Surrogate-model predictions

ML-predicted r2SCAN+rVV10 run on Lu(10-10) (P63/mmc)/AgCl(100) (Fm-3m) stack (remark: this method failed a lab check: work of separation) finished: work of interfacial separation = 2.58 J/m^2
ML-predicted r2SCAN+rVV10 run on Pm-3m MgAu(110) on P6222 NbGe2(10-10) finished: work of interfacial separation = 1.88 J/m^2
ML-predicted r2SCAN+rVV10 run on HfO2(010) (Pbca)/HfS3(001) (P21/m) stack finished: work of interfacial separation = 0.28 J/m^2
ML-predicted r2SCAN+rVV10 run on Cr5B3(112) (I4/mcm)/CaAg(010) (Cmcm) stack finished: work of interfacial separation = 2.37 J/m^2
ML-predicted r2SCAN+rVV10 run on Au(110) (Fm-3m)/Li2Te(110) (Fm-3m) stack (remark: this method failed a lab check: work of separation) finished: work of interfacial separation = 1.1 J/m^2
ML-predicted r2SCAN+rVV10 run on Tb(0001) (P63/mmc)/W(111) (Im-3m) stack finished: work of interfacial separation = 4.21 J/m^2
ML-predicted r2SCAN+rVV10 run on Cc Cu2SiSe3(010) on Pa-3 SrN2O6(110) finished: work of interfacial separation = 0.24 J/m^2
ML-predicted r2SCAN+rVV10 run on TiAlN2(001) (P4/mmm) [rock salt (100)]/TbNiSb(100) (F-43m) stack (remark: this method failed a lab check: work of separation) finished: work of interfacial separation = 2.14 J/m^2